- tetragonal Sr4Mg3 (I4/mmm): ML-DFT (r2SCAN) E_form 0.0 eV atom⁻¹